According to ML-r2SCAN+rVV10, Al18.1Si12.4Nb5O64.5 glass (remark: a learned potential made the glass) has an avg. CN of cations of 4.4.